compound  space group  case  functional  remark  VBM depth below vacuum [eV]
Ni₃GeO₅(201) surface  P4/ncc  -  ML-r2SCAN  -  5.40
Sc₁₇OsMo₃O₃₆(111̄) surface  P1  -  ML-r2SCAN  -  4.90
NaLiO₂(100) surface  C2/m  -  ML-r²SCAN+U+rVV10  -  4.43
Y₂SiO₅(010) surface  Pnma  -  ML-r2SCAN  -  6.01
Zn3Ge5Re4O6N10  R3m  (11-20) surface  ML-r2SCAN  -  5.45
NaVN₂(101) surface  I4̄2d  -  ML-r2SCAN  -  3.78
LaCo₇Cr₆O₁₄(101̄4) surface  R3̄  -  ML-r2SCAN  -  3.69
SrLi₂Se₂(100) surface  I4₁/amd  -  ML-r2SCAN  -  5.07
Na₂CaS₂(010) surface  Ibam  -  ML-r2SCAN  -  4.72
C₈H₈Br₂(100) surface  P2₁/c  -  ML-r²SCAN+rVV10  -  5.74
K₂SnS₂(021) surface  Pbcn  -  ML-r²SCAN+rVV10  -  3.74
AgMnO₂(101̄0) surface  P6₃/mmc  -  ML-PBEsol  -  4.94
AgGeF₃(010) surface  Cmc2₁  -  ML-r2SCAN  -  6.36
CuAl₂O₃(OH)  P2₁/m  (001) face  ML-r2SCAN  -  3.54
RhSbSe(100) surface  P2₁3  -  ML-r²SCAN+rVV10  -  5.03
GeS2  I-42d  (110) surface  ML-r2SCAN  -  6.37
Ge₄Se₃S(112̄0) surface  R3m  -  ML-r²SCAN+rVV10  -  4.92
Na₂Hf(BO₃)₂(111̄) surface  R3̄m  -  ML-r2SCAN  -  5.45
BiSCl(101) surface  I4₁/a  -  ML-r²SCAN+rVV10  -  6.84
Rb₂AlGaO₄(101̄4) surface  R3̄m  -  ML-r2SCAN  -  3.59
Hg₂ZrO₄(203̄) surface  C2/m  -  ML-r2SCAN  -  6.61
Ba₃CaGe₂(010) surface  Ibam  -  ML-r²SCAN+rVV10  -  1.91
CsYTe₂(112̄0) surface  R3̄m  -  ML-r2SCAN  -  4.38
Ca₅VN₅(100) surface  Pbcm  -  ML-r2SCAN  -  2.52
Na2CuNbO4  Pmn21  (110) surface  ML-r2SCAN  -  3.55
SrZnSnS4  Ama2  (110) surface  ML-r²SCAN+rVV10  -  6.52
Li₂ZnBr₄(101) surface  I4̄2m  -  ML-r2SCAN  -  7.29
ZnAl₂O₄(100) surface  Fd3̄m  -  ML-r²SCAN+rVV10  -  6.16
Ho2TeS2  P-3m1  (10-18) surface  ML-r²SCAN+rVV10  4f levels left out  5.58
Ca₉ScAl₂N₉(211̄) surface  C2  -  ML-r2SCAN  -  2.45
Sr₂₁Lu₇H₁₁C₁₄N₁₂(021̄) surface  P1̄  -  ML-r2SCAN  -  2.63
ZnIn₂GeSb₄(102) surface  I4̄2m  -  ML-r²SCAN+rVV10  -  4.72